Formula	Space group	System	Theory	Remark	Result
SiIrSe	P213	-	ML-r2SCAN meta-GGA	-	Debye temperature of the mean phonon frequency 429 K
Sc3Al2Ru	P4/mmm, tetragonal	-	ML-r2SCAN meta-GGA	-	elastic constant (C12) 67 GPa
BaLaSn	P63/mmc, hexagonal	-	ML-r2SCAN meta-GGA	-	width of hyperbolic range 0.00 eV
itsiite (Ba2CaSi4B2O14)	-	(101) face	ML-r2SCAN meta-GGA	-	estimated gap at face 2.9 eV
GaNiAl3	P21/m, monoclinic	-	ML-r2SCAN meta-GGA	-	width of hyperbolic range 0.00 eV
Tl6MoO6	R-3, rhombohedral	-	ML-r2SCAN meta-GGA	-	reflectance below the gap 0.21
ScTi6CoGe3	P-4m2, tetragonal	-	ML-r2SCAN meta-GGA	-	vibrational free energy (1000 K) -344 meV/atom
CaLaLiTe3	P21/m, monoclinic	Ca vacancy defect (v_Ca), growth conditions most conducive to defect formation	ML-r2SCAN+rVV10 with HSE06 band edges	further charges may be stable	formation energy with Fermi level at valence band top (charge +2) 1.5 eV
NaAc3Co2O9	P321, trigonal	-	ML-r2SCAN+U	-	hole density of states mass 6 m_e
NdScN2	R-3m, rhombohedral	-	ML-HSE06 hybrid DFT	-	electronic polarisability 10 Å³ per formula unit
Mg2(OH)3Br	Pnma, orthorhombic	-	ML-r2SCAN shifted to the HSE06 gap	-	birefringence at long wavelengths 0.018
Cr2MoPtN	I41/amd	-	ML-r2SCAN meta-GGA	-	resistivity times mean free path along worst axis 18 ×10⁻¹⁶ Ω m²
TiSO4	Pnma, orthorhombic	-	ML-r2SCAN+U	-	estimated gap slope with log volume -0.7 eV
V3Ge (100)/Cu (100) junction	-	-	ML-r2SCAN+rVV10	-	contact potential -0.7 eV
La(H2PO2)3	P4bm	-	ML-r2SCAN+SOC	-	valence spin splitting 0.0 meV
Ca2MnGe2O7	P-421m, tetragonal	-	ML-r2SCAN+U and HSE06	-	elastic constant (C44) 16 GPa